Machine-learning estimates, not calculations

{"formula": "TiSe₂(0001)/SnSe(010) [Cmcm] interface", "xc": "ML-r2SCAN+rVV10", "remark": "this method failed a lab check: work of separation", "work of separation [J/m²]": 0.4}
{"formula": "V₃Ge(111)/LaYO₃(110) interface", "xc": "ML-r2SCAN+rVV10", "remark": "this method failed a lab check: work of separation", "work of separation [J/m²]": 2.1}